Estimates, from a fitted model

# ML-estimated formation enthalpy per atom [eV/atom]; ML-estimated θ_D [kelvin]; ML-estimated shear modulus [GPa]; ML-estimated volume per atom [Å^3]; ML-estimated bulk modulus [GPa]
Ba0.3Ca0.7TeO2.9: -2.17 272 22.8 17.4 38.9
N2Ru: 0.26 709 210 8.6 339
Rh2NiF8: -1.84 343 33.4 11.7 61
CsTcO4: -1.78 170 7.7 21 16.9
Sr2Te2P6O21: -2.36 357 27.3 13.8 47.9
PdMo2O8: -1.50 292 22.8 14.4 37.9
FeAg2GeS4: -0.42 244 20.0 21 62
Fe2TiTa2B2O13: -2.65 500 70 11.1 165
HfAl1.23Zn1.77 (#221): -0.43 382 74 16.6 107
HIr: 0.15 320 92 8.6 262
AlGd: -0.48 284 38.7 24 60
Ta0.95Mo0.05C0.98: -0.71 590 217 11.0 345
Sb0.16Bi0.84SeI (#62): -0.34 128 10.7 32 22.7
SiBrNO2: -1.29 220 9.5 20 14.4
Tl2Ti3O9: -2.41 400 64 11.9 167
Y3Ca2Cl13: -2.64 217 10.3 29 22.4